Neural-network predictions for possibly hypothetical materials (not calculations)

[ML-r2SCAN] SrZnSb2Te5 (Cmcm), (023) surface: specific surface energy = 0.2 J m⁻²